{"formula": "tetragonal BaGa2O7Pr2", "sg": "P4_2/mnm, #136", "xc": "ML-r2SCAN", "hole DOS mass mdh [m_e]": 5.5}